A fitted model's guesses for known or invented materials (not first-principles results).

| crystal | space group | method | remark | result |
|---|---|---|---|---|
| Tl2HgSnTe4 | I-42m | ML-r2SCAN+rVV10 | - | electron effective mass 0.27 m_e |
| amorphous Si40La36Ta24 oxide | - | ML-r2SCAN with HSE06's shift | a learned potential made the glass; this method failed a lab check | estimated optical band gap (Tauc) 5.4 eV |
| LaNi4Ga6(10-11) | P-6m2 | ML-DFT-r2SCAN | - | surface energy 1.4 J m⁻² |
| Mg2Sc3(001) | I4/mmm | ML-DFT-r2SCAN | - | vacuum work function 3.2 eV |